A fitted model's guesses for materials that may not exist (not first-principles results).

ML-r2SCAN+rVV10 with HSE06 band edges gives the Pb(100)/TiS$_{3}$ monolayer junction (remark: this method failed a lab check) a Φ$_{Bn}$ of 0.20 eV.
ML-r2SCAN+rVV10 with HSE06 band edges predicts that the Ag(110)/PbI$_{2}$ monolayer junction (remark: this method failed a lab check) has a Φ$_{Bn}$ of -0.26 eV.
ML-r2SCAN+rVV10 with HSE06 band edges gives the TaN(110)/HfSe$_{2}$ monolayer junction (remark: this method failed a lab check) a Φ$_{Bn}$ of 0.14 eV.
ML-r2SCAN+rVV10 with HSE06 band edges gives the AuIn$_{2}$(111)/SnS monolayer junction (remark: this method failed a lab check) a Φ$_{Bn}$ of 0.83 eV.
ML-r2SCAN+rVV10 with HSE06 band edges predicts that the VS$_{2}$/MoSSe monolayer (S side down) junction (remark: this method failed a lab check) has a Φ$_{Bn}$ of 1.11 eV.
ML-r2SCAN+rVV10 with HSE06 band edges predicts that monolayer WSi2N4 on IrO2(110) (remark: this method failed a lab check) has a Φ$_{Bn}$ of 2.16 eV.
ML-r2SCAN+rVV10 with HSE06 band edges predicts that monolayer MoSe2 on Ta2Se (remark: this method failed a lab check) has a Φ$_{Bn}$ of 0.29 eV.
ML-r2SCAN+rVV10 with HSE06 band edges gives the IrO$_{2}$(110)/SnS monolayer junction (remark: this method failed a lab check) a Φ$_{Bn}$ of 1.14 eV.
ML-r2SCAN+rVV10 with HSE06 band edges predicts that the NbC(100)/Sb$_{2}$Te$_{3}$ monolayer junction (remark: this method failed a lab check) has a Φ$_{Bn}$ of -0.37 eV.
ML-r2SCAN+rVV10 with HSE06 band edges predicts that monolayer PdS2 on RuAl(110) (remark: this method failed a lab check) has a Φ$_{Bn}$ of 0.83 eV.
ML-r2SCAN+rVV10 with HSE06 band edges predicts that the IrO$_{2}$(110)/BiOI monolayer junction (remark: this method failed a lab check) has a Φ$_{Bn}$ of 0.02 eV.
ML-r2SCAN+rVV10 with HSE06 band edges predicts that monolayer WSi2N4 on Ni(100) (remark: this method failed a lab check) has a Φ$_{Bn}$ of 0.42 eV.
ML-r2SCAN+rVV10 with HSE06 band edges gives the Ni(111)/GeSe monolayer junction (remark: this method failed a lab check) a Φ$_{Bn}$ of 0.88 eV.
ML-r2SCAN+rVV10 with HSE06 band edges predicts that the CoSi$_{2}$(110)/MoSSe monolayer (Se side down) junction (remark: this method failed a lab check) has a Φ$_{Bn}$ of 0.82 eV.
ML-r2SCAN+rVV10 with HSE06 band edges predicts that the Mo(111)/MoSe$_{2}$ monolayer junction (remark: this method failed a lab check) has a Φ$_{Bn}$ of 0.74 eV.
ML-r2SCAN+rVV10 with HSE06 band edges gives the VTe$_{2}$/SnSe monolayer junction (remark: this method failed a lab check) a Φ$_{Bn}$ of 1.34 eV.
ML-r2SCAN+rVV10 with HSE06 band edges predicts that the Ru(0001)/WSSe monolayer (S side down) junction (remark: this method failed a lab check) has a Φ$_{Bn}$ of 0.66 eV.
ML-r2SCAN+rVV10 with HSE06 band edges predicts that monolayer MoSe2 on HfN(100) (remark: this method failed a lab check) has a Φ$_{Bn}$ of 0.45 eV.
ML-r2SCAN+rVV10 with HSE06 band edges predicts that monolayer MoSe2 on Ir(100) (remark: this method failed a lab check) has a Φ$_{Bn}$ of 0.93 eV.
ML-r2SCAN+rVV10 with HSE06 band edges predicts that the In(101)/phosphorene monolayer junction (remark: this method failed a lab check) has a Φ$_{Bn}$ of 0.33 eV.
ML-r2SCAN+rVV10 with HSE06 band edges gives the CoSi$_{2}$(111)/MoTe$_{2}$ monolayer junction (remark: this method failed a lab check) a Φ$_{Bn}$ of 1.08 eV.
ML-r2SCAN+rVV10 with HSE06 band edges predicts that the Td-WTe$_{2}$/MoS$_{2}$ monolayer junction (remark: this method failed a lab check) has a Φ$_{Bn}$ of 0.52 eV.
ML-r2SCAN+rVV10 with HSE06 band edges gives the Rh(111)/WSSe monolayer (S side down) junction (remark: this method failed a lab check) a Φ$_{Bn}$ of 0.80 eV.
ML-r2SCAN+rVV10 with HSE06 band edges gives the Ru(0001)/α-In$_{2}$Se$_{3}$ monolayer (tetrahedral In down) junction (remark: this method failed a lab check) a Φ$_{Bn}$ of 0.15 eV.
ML-r2SCAN+rVV10 with HSE06 band edges gives the TiSe$_{2}$/PdSe$_{2}$ monolayer junction (remark: this method failed a lab check) a Φ$_{Bn}$ of 1.61 eV.
ML-r2SCAN+rVV10 with HSE06 band edges predicts that the Cr(110)/PdSe$_{2}$ monolayer junction (remark: this method failed a lab check) has a Φ$_{Bn}$ of 1.14 eV.
ML-r2SCAN+rVV10 with HSE06 band edges gives the Mg(10$\bar{1}$0)/GaTe monolayer junction (remark: this method failed a lab check) a Φ$_{Bn}$ of 0.38 eV.
ML-r2SCAN+rVV10 with HSE06 band edges predicts that the Ag(111)/ZrSe$_{2}$ monolayer junction (remark: this method failed a lab check) has a Φ$_{Bn}$ of 0.21 eV.
ML-r2SCAN+rVV10 with HSE06 band edges gives the Mg(0001)/ZrS$_{3}$ monolayer junction (remark: this method failed a lab check) a Φ$_{Bn}$ of 0.01 eV.
ML-r2SCAN+rVV10 with HSE06 band edges predicts that monolayer GeS on ZrSiTe (remark: this method failed a lab check) has a Φ$_{Bn}$ of 1.72 eV.
ML-r2SCAN+rVV10 with HSE06 band edges gives the HfSiS/BiOBr monolayer junction (remark: this method failed a lab check) a Φ$_{Bn}$ of -0.07 eV.
ML-r2SCAN+rVV10 with HSE06 band edges predicts that the HfN(100)/Sb$_{2}$Te$_{3}$ monolayer junction (remark: this method failed a lab check) has a Φ$_{Bn}$ of -0.41 eV.